Neural-network predictions (not first-principles results)

At the ML-r2SCAN with HSE06 band edges level, a Sc₅Sn₃/AlGaN₂(101̄0) Schottky junction (remark: this method failed a lab check) shows a barrier height ΦBn of 1.57 eV.
According to ML-r2SCAN with HSE06 band edges, an AuPb₃/InP(110) Schottky junction (remark: this method failed a lab check) has a barrier height ΦBn of 0.50 eV.